Estimates, from a fitted model

compound | ML-estimated formation enthalpy [eV/atom]
Ge2Y (Cmcm) | -0.67
NbIn1.64Cu0.36 | -0.14
Br2MnO6 | -0.43
F2Nb | -2.57
CsHoNb2O7 | -3.08
Gd0.95Tm0.05CoO2.968 | -2.61
ClOSc | -3.34
Nb5Rh6 | -0.43
Si6Se | -0.14
N4Ti3 | -1.55
CaH4Br2O2 (Pbcn) | -1.51
BrFeH6O4 | -1.10
Cu5Si3 | -0.06
CaF9NiTa | -3.29
GeZn2 | -0.04
Li3P11 (Pbcn) | -0.31
SnH | 0.15
CdSeO4 | -1.09
MnS0.1Se1.9 | -0.60
Cl4Sn | -1.07
BaBi2S5Tl2 | -0.76
NI3 | 0.35
SrLi12O6F2 | -2.38
STe | 0.00
La5Co | -0.09
Ca3F8Pd | -3.54
Na3O4P | -2.51
Ru2Yb5 | -0.27
CaKNbO4 | -2.96
BrCdHO (P6_3mc) | -1.17
KBr0.29Cl0.71O3 | -0.85